Estimated by a model fitted to DFT

Im-3m W(100) on P63/mmc Co(10-10) by estimated r2SCAN+rVV10 → work of separation 4.6 J/m²
LaPd₃ (100)/zirconium monosilicide (010) junction by estimated r2SCAN+rVV10 → work of separation 3.7 J/m²